Estimates, from a fitted model

For each compound: ML-estimated bandgap [eV]; ML-estimated highest zone-centre phonon frequency [cm^-1]; ML-estimated dielectric constant; ML-estimated formation enthalpy [eV atom⁻¹]
Ca2Ba(BO3)2: 6.26, 1270, 10.0, -3.18
C2/m Sr2C(OCl)2: 5.17, 1442, 7.9, -2.59
GaC0.0003N0.9997: 3.37, 688, 9.4, -0.75
CuHg2SeO6: 2.55, 914, 9.8, -0.74
Mg2Pb0.9Sn0.1: 0.11, 222, 25.9, -0.17
Eu2MgSi2S6O: 2.51, 692, 9.1, -1.87
Cs2ZnAg2Sn3Se9: 1.64, 266, 9.8, -0.66
CsLaGeSe4: 2.54, 292, 11.2, -1.38
Bi3S2NO11: 3.61, 1469, 27.6, -1.33
Na2Cd3Sn2Se8: 2.00, 257, 9.8, -0.70
R-3m Sn0.79In0.21Bi2Te4: 0.26, 145, 214, -0.26
Fe1.73Ti1.27O4: 1.18, 670, 22.2, -2.40
Fm-3m CaSe0.2S0.8: 4.23, 264, 9.9, -2.45
BaCaTiS4: 2.32, 460, 14.7, -2.00
Ag2S4GeZn: 2.54, 395, 8.5, -0.49
Ba4Pr3Ho9As2S19: 1.84, 324, 16.8, -2.30
C2/m Ba2CdTeSe6: 1.62, 228, 17.6, -1.07
Mg0.4Hg0.6S: 2.09, 384, 13.0, -0.77
Zn0.9Fe0.1Cr2O4: 2.93, 683, 10.0, -2.28
NaErIn2Se4: 1.57, 205, 18.5, -1.21
LiMgP0.8V0.2O4: 3.88, 1138, 7.7, -2.80
Ge0.96Sn0.04Se2: 2.28, 318, 9.6, -0.34
P-1 BaSr2Ge3O9: 4.70, 875, 10.2, -2.64
Rb0.32Cu1.28Zn1.25Sn0.98Se4: 1.25, 247, 11.9, -0.60
Tl4Ge5S0.7O11.3: 3.28, 899, 13.6, -1.54
RbAu0.96Bi0.04Cl4O12: 3.04, 1145, 5.6, -0.29
Bi2CuI2O11: 2.15, 835, 17.2, -0.69
R-3 CoPbF6: 2.71, 543, 6.7, -2.13
Sr5Ti3V2O16: 2.34, 792, 95, -3.25
Ag2.4Cu0.6PS4: 2.34, 539, 9.1, -0.31
KPSeO2: 3.66, 1065, 6.2, -1.88
Tl5VSe5: 1.13, 302, 24.1, -0.47